Estimates for ideal, clean interfaces

According to ML-estimated r2SCAN+rVV10, FeSn(10-10) [P6/mmm] on top of TiO2(100) [P42/mnm] (remark: this method failed a lab check: work of separation) has an ideal work of separation of 0.9 J m⁻². At the ML-estimated r2SCAN+rVV10 level, ZnTe(110) [F-43m] on top of SrTa2O6(001) [Pnma] shows an ideal work of separation of 0.4 J m⁻². According to ML-estimated r2SCAN+rVV10, Pt2Si(112) [I4/mmm] on top of PtSi(101) [Pnma] has an ideal work of separation of 3 J m⁻². At the ML-estimated r2SCAN+rVV10 level, P63/mcm Zr5Al3C(10-10) on Imm2 Cu2GeTe3(010) shows an ideal work of separation of 2.3 J m⁻². At the ML-estimated r2SCAN+rVV10 level, Pt2Si3(0001) [P63/mmc] on top of In(101) [I4/mmm] shows an ideal work of separation of 1.9 J m⁻². At the ML-estimated r2SCAN+rVV10 level, Zr2Si(001) [I4/mcm] on top of LaPd3(100) [Pm-3m] shows an ideal work of separation of 4.5 J m⁻². According to ML-estimated r2SCAN+rVV10, P-6m2 TaN(11-20) on P4/mmm BaNb7O9(001) has an ideal work of separation of 1.9 J m⁻². At the ML-estimated r2SCAN+rVV10 level, Ra(110) [Im-3m] on top of Ti3O(0001) [P-31c] shows an ideal work of separation of 1.6 J m⁻². According to ML-estimated r2SCAN+rVV10, P4/mcc TaTe4(110) on F-43m CdTe(110) (remark: this method failed a lab check: work of separation) has an ideal work of separation of 0.2 J m⁻². According to ML-estimated r2SCAN+rVV10, TaGe2(10-10) [P6222] on top of ScNi2(110) [Fd-3m] has an ideal work of separation of 4.1 J m⁻². According to ML-estimated r2SCAN+rVV10, Cu(110) [Fm-3m] on top of Ti5Si3(0001) [P63/mcm] has an ideal work of separation of 3.7 J m⁻². According to ML-estimated r2SCAN+rVV10, PdSb2(100) [Pa-3] on top of NaMgAs(001) [P4/nmm] (remark: this method failed a lab check: work of separation) has an ideal work of separation of 0.5 J m⁻². According to ML-estimated r2SCAN+rVV10, ZrB12(100) [Fm-3m] on top of NbTe2(10-1) [C2/m] has an ideal work of separation of 0.6 J m⁻². At the ML-estimated r2SCAN+rVV10 level, Li2CeP2(0001) [P-3m1] on top of LaOS(110) [Cmce] shows an ideal work of separation of 0.9 J m⁻². According to ML-estimated r2SCAN+rVV10, F-43m GaAs(111)B on Pnma PbBr2(001) has an ideal work of separation of 0.3 J m⁻². At the ML-estimated r2SCAN+rVV10 level, P-3m1 ZrS2(0001) on C2/m AlNbO4(001) shows an ideal work of separation of 0.3 J m⁻². At the ML-estimated r2SCAN+rVV10 level, InN(0001)B [P63mc] on top of BaNiF6(11-20) [R-3m] shows an ideal work of separation of 1.7 J m⁻². According to ML-estimated r2SCAN+rVV10, Ir3Si(110) [I4/mcm] on top of SnO(001) [P4/nmm] (remark: this method failed a lab check: work of separation) has an ideal work of separation of 2.5 J m⁻². At the ML-estimated r2SCAN+rVV10 level, P63/m Nb3S4(10-10) on P63mc ZnO(10-10) (remark: this method failed a lab check: work of separation) shows an ideal work of separation of 1.3 J m⁻². According to ML-estimated r2SCAN+rVV10, W-ended CuAl2-structured W2B(001) covered by W(110) (remark: this method has passed no lab check, and failed one on pairs that react) has an ideal work of separation of 6.6 J m⁻². At the ML-estimated r2SCAN+rVV10 level, Co2MnSi(111) [Fm-3m] on top of TaGe2(10-10) [P6222] shows an ideal work of separation of 4.1 J m⁻². According to ML-estimated r2SCAN+rVV10, TaTe4(100) [P4/mcc] on top of ThNiSn(110) [F-43m] (remark: this method failed a lab check: work of separation) has an ideal work of separation of 1.2 J m⁻². According to ML-estimated r2SCAN+rVV10, Nb3B4(101) [Immm] on top of ScAlO3(100) [Pnma] (remark: this method failed a lab check: work of separation) has an ideal work of separation of 2.2 J m⁻². At the ML-estimated r2SCAN+rVV10 level, P63/m Nb3Se4(11-20) on Pnma PtSi(011) shows an ideal work of separation of 0.9 J m⁻².